Learned estimates of DFT results for known or invented materials (not simulated directly).

| crystal | symmetry | theory | plasma frequency ω$_p$ [eV] |
|---|---|---|---|
| ordered Sr$_{0.5}$Ca$_{0.5}$Si$_2$ | F$\bar{4}$3m | ML-r2SCAN meta-GGA | 2.25 |